Machine-learning estimates, not calculations

Crystal & Symmetry & Case & Functional & Result \\
\hline
diamond cubic Si & Fd-3m & Ag on Si's site next to Al on Si's site & ML-predicted HSE & pair binding energy for neutral defects (energy released on pairing) 1.37 eV \\
wurtzite AlN & P6$_3$mc & $\mathrm{Fe_{i}}$–$\mathrm{Mg_{Al}}$ center & surrogate HSE & pair binding energy for ($\mathrm{Mg_{Al}}$–$\mathrm{Fe_{i}}$)$^{0}$ from $\mathrm{Mg_{Al}}^{-1}$ + $\mathrm{Fe_{i}}^{+1}$ (energy released on pairing) 0.89 eV \\
α-GaN & - & $\mathrm{Cu_{i}}$–$\mathrm{Li_{Ga}}$ center & estimated HSE & pair binding energy for ($\mathrm{Li_{Ga}}$–$\mathrm{Cu_{i}}$)$^{0}$ from $\mathrm{Li_{Ga}}^{-1}$ + $\mathrm{Cu_{i}}^{+1}$ (energy released on pairing) 2.93 eV \\
h-BN & - & $\mathrm{Zr_{B}}$–$\mathrm{S_{N}}$ center & ML-predicted HSE & pair binding energy for ($\mathrm{S_{N}}$–$\mathrm{Zr_{B}}$)$^{-1}$ from $\mathrm{S_{N}}^{0}$ + $\mathrm{Zr_{B}}^{-1}$ (energy released on pairing) 1.82 eV \\
A-type La$_2$O$_3$ & - & $\mathrm{Cu_{La}}$–$\mathrm{Cu_{La}}$ center & ML-estimated HSE & pair binding energy for E$_F$ at the CBM (energy released on pairing) -0.52 eV \\
cubic GaAs & - & $\mathrm{Cl_{i}}$–$\mathrm{Hf_{Ga}}$ center & ML-predicted HSE & pair binding energy for E$_F$ at midgap (energy released on pairing) 0.6 eV \\
monoclinic ZrO$_2$ & P2$_1$/c & $\mathrm{F_{i}}$–$\mathrm{Co_{i}}$ center & ML-estimated HSE & pair binding energy for ($\mathrm{Co_{i}}$–$\mathrm{F_{i}}$)$^{-1}$ from $\mathrm{Co_{i}}^{0}$ + $\mathrm{F_{i}}^{-1}$ (energy released on pairing) 0.3 eV \\
Si2N2O & Cmc21 & P on O's site next to interstitial Ni & ML-predicted HSE & pair binding energy for neutral defects (energy released on pairing) 1.53 eV \\